Neural-network predictions.

At the ML-r2SCAN level, a pair of N_O and O_N antisite defects in Sr(NO₃)₂ in No. 205 (charge: 0) shows a swap energy ΔE_swap for two nearby atoms of 6.30 eV.